Approximate values from a learned model for possibly hypothetical materials (not calculations)

With ML-r2SCAN+rVV10, we obtain for a-TaBiOx (Ta:Bi = 94:6) (remark: a learned potential made the glass) a formation energy per atom (E_form) of -3.0 eV atom⁻¹.